Machine-learning estimates for real and hypothetical materials (not first-principles results):

Formula; Space group; Functional; Interband ε2 (1.5 eV)
Co₄Cr₃Sr₂AsC₂; P4/mmm; ML-DFT-r2SCAN; 21.6
ZnAu₅; Cmmm; ML-DFT-r2SCAN; 5.95
GaZn₄Sc₅; P4/mmm; ML-DFT-r2SCAN; 25.1
La12Cr6Te; Im-3; ML-DFT-r2SCAN; 28.7
Ru₂Si; I4/mmm; ML-DFT-r2SCAN; 29.0
Pd₂CoYB; P4/mmm; ML-DFT-r2SCAN; 20.1
Ni₂Y₃Ge₇; Cmmm; ML-DFT-r2SCAN; 33.0
Sc₃PO₂; C2/m; ML-DFT-r2SCAN; 10.6
Bi₂PtY; Cmcm; ML-DFT-r2SCAN; 26.0
O₂RhGa₂; C2/m; ML-DFT-r2SCAN; 6.8
Hf2NbAuN; P4/mmm; ML-DFT-r2SCAN; 24.1
AgCu₂Mg₆; P6̄2m; ML-DFT-r2SCAN; 27.9
Zn₃BaSr₂; Cmmm; ML-DFT-r2SCAN; 11.4
InTiHfC; P3̄m1; ML-DFT-r2SCAN; 20.6
Ir₂CuZn₅MnHf₆; I4/mmm; ML-DFT-r2SCAN; 27.3
TaAl₃Ge₂Pd₃W; Pmmm; ML-DFT-r2SCAN; 22.1
Al₂NbY; P3̄m1; ML-DFT-r2SCAN; 23.8
Y4AuCS; Cmcm; ML-DFT-r2SCAN; 12.6
P₅Ca₄Ag; P4/mmm; ML-DFT-r2SCAN; 5.15
RhSnZr₄C₂; P6̄m2; ML-DFT-r2SCAN; 22.5
Ir₄Sr₂SbGe₃; P4̄m2; ML-DFT-r2SCAN; 24.5
TiZrHf; P4/mmm; ML-DFT-r2SCAN; 30.2
Zn₈In₃La₃; C2/m; ML-DFT-r2SCAN; 33.8
PdCo; P6̄m2; ML-DFT-r2SCAN; 36.5
SnZn₃Rh₁₂; P4/mmm; ML-DFT-r2SCAN; 41.9
Ru₆Ta₅Ti; Immm; ML-DFT-r2SCAN; 26.4
Y2CO; Pmmn; ML-DFT-r2SCAN; 7.7
Ba24Ag7Pd8Au; Cmcm; ML-DFT-r2SCAN; 15.2
La₄Ni₃Sc₂; C2/m; ML-DFT-r2SCAN; 25.5
InCr₄GeO₂; R3̄m; ML-DFT-r2SCAN; 22.2
Sn₃MgS₆; P3̄m1; ML-r2SCAN+rVV10; 1.63
Cu₄MgTb₂Sb₃; P4̄m2; ML-DFT-r2SCAN; 19.8